Surrogate-model predictions

| Formula | Theory | Work of separation [J/m^2] |
|---|---|---|
| film of rutile-type IrO₂ (110) on tetragonal SrGa₄ (112) | ML-estimated r²SCAN+rVV10 | 3 |